Estimated by a model fitted to DFT

Calculations on a complex of Si occupying one O site and interstitial O at nearest-neighbour separation in monoclinic HfO2 with ML-HSE06 (remark: shallow levels aren't counted) yield a transition level above valence band (-2/-4) of 4.3 eV.
With ML-predicted HSE06, we obtain for the nearest-neighbour pair of the Cr_i defect and one C atom in an interstitial position in 4H-SiC an equilibrium binding energy at mid-gap of 2.32 eV.